Machine-learning estimates, not calculations

We ran ML-predicted HSE06 on a Na interstitial beside an Au_Si substitution in 4H-SiC (remark: shallow levels aren't counted) and found that its E(0/-1) − E_VBM is 1.36 eV.
We ran ML-estimated HSE06 on the As_Zr-Ba_Zr complex in monoclinic ZrO2 (remark: shallow levels aren't counted) and found that its transition level above valence band (-1/-3) is 3.65 eV.
We ran ML-estimated HSE06 on the Ag_Si substitutional defect and the Sc-on-Si substitution on neighbouring sites in diamond cubic Si and found that its fixed-charge binding energy for Ag_Si(0) + Sc_Si(0) → Ag_Si–Sc_Si(0) is 1.7 eV.
When Ti occupying one Ge site adjacent to Ba occupying one Ge site in α-quartz GeO2 [P3121] is calculated with ML-HSE06 (remark: shallow levels aren't counted), the -1/-2 ionization level above the VBM is 2.99 eV.
When In occupying one W site with the S vacancy as its nearest neighbour in 2H-WS2 [P63/mmc] is calculated with ML-HSE06, the binding energy (positive if they attract) (Fermi level at the conduction band's bottom) is 0.13 eV.
We ran surrogate r2SCAN on interstitial Sc diffusion in InGaZnO4 [P2/m] (ordered crystalline, charge +3) and found that its activation energy for migration is 1.43 eV.
When a copper interstitial paired with a hydrogen atom at an interstitial site in monoclinic HfO2 is calculated with ML-HSE06 (remark: shallow levels aren't counted), the 0/-2 level below the conduction band minimum is 0.49 eV.
We ran estimated r2SCAN on the C_Zn-V_Zn pair in the -2 charge state in ZnO (wurtzite) and found that its energy barrier for diffusion (excluding formation) is 2.44 eV.
When F at an interstitial site with an interstitial Cu atom as its nearest neighbour in cubic In2O3 is calculated with ML-estimated HSE06 (remark: shallow levels aren't counted), the transition level above valence band (+1/0) is 1.79 eV.
When manganese at an yttrium site next to a phosphorus atom occupying an oxygen site in cubic Y2O3 [Ia-3] is calculated with estimated HSE06, the binding energy (positive if they attract) (Mn_Y(-1) + P_O(+1) → Mn_Y–P_O(0)) is 1.9 eV.
When Mn in interstitial configuration in the +3 charge state in Hf0.5Zr0.5O2 in hafnia's polar orthorhombic form, with Hf and Zr in alternate (001) planes is calculated with ML-estimated r2SCAN, the diffusion barrier is 2.15 eV.
We ran ML-predicted r2SCAN on I hopping via vacancies in CdTe [F-43m] (zinc-blende, on Te's site, paired with a vacancy of Te, charge +2) and found that its rate-limiting migration barrier is 1.42 eV.
When Pd on Si's site next to interstitial O in SiGe, ordered as zinc blende (the real alloy is random) is calculated with estimated HSE06, the binding energy of the -2 complex is 0.29 eV.
We ran ML-HSE06 on Mo at a site normally held by Ga adjacent to substitutional Ta on the Ga site in zinc-blende GaP and found that its defect-pair binding energy for Mo_Ga(0) + Ta_Ga(0) → Mo_Ga–Ta_Ga(0) is 0.47 eV.
We ran surrogate HSE06 on Si replacing a Hf atom next to Zr substituting for Hf in hafnon, HfSiO4 and found that its energy released by the reaction Si_Hf(-1) + Zr_Hf(0) → Si_Hf–Zr_Hf(-1) is 0.16 eV.
We ran surrogate HSE06 on the Si-on-C substitution in the first coordination shell of a single Cl atom replacing C in diamond (C) and found that its stabilization energy of the pair in Cl_C(-1) + Si_C(0) → Cl_C–Si_C(-1) is 0.76 eV.
When the 1NN complex of the O_i defect with one Sc atom in place of a host Ga atom in β-Ga2O3 is calculated with surrogate HSE06, the pair binding energy (Sc_Ga(0) + O_i(+1) → Sc_Ga–O_i(+1)) is 0.3 eV.
When As on N's site next to Sb on B's site in BN [F-43m] is calculated with ML-HSE06, the binding energy for E_F pinned at mid-gap is -0.07 eV.
When an interstitial N atom paired with one Y atom in place of a host Ga atom at nearest-neighbour distance in wurtzite GaN is calculated with ML-HSE06 (remark: shallow levels aren't counted), the (+3/+2) level measured from the valence band maximum is 0.09 eV.
When Ag on Si's site next to Zr on Si's site in alpha-quartz SiO2 [P3221] is calculated with surrogate HSE06, the binding energy of the neutral pair is 0.75 eV.
When Si at a site normally held by Al in the first coordination shell of the Zn-on-Al substitution in θ-Al2O3 is calculated with surrogate HSE06, the reaction energy gain for Si_Al(+1) + Zn_Al(-1) → Si_Al–Zn_Al(0) is 0.64 eV.
When P in place of one In atom beside Mo in place of one In atom in In0.5Ga0.5As, with In and Ga in alternate (001) planes (the real alloy is mostly random) is calculated with ML-estimated HSE06, the binding energy for E_F pinned at the conduction band's bottom is 0.27 eV.
When the Cl_S-Sb_Mo pair in bulk 2H-MoS2 is calculated with estimated HSE06, the complex binding energy for total charge -1 is 0.23 eV.
We ran ML-r2SCAN on P_Co + V_Co complex in CoSi2 [Fm-3m] (fluorite-type) and found that its activation energy for migration is 2.9 eV.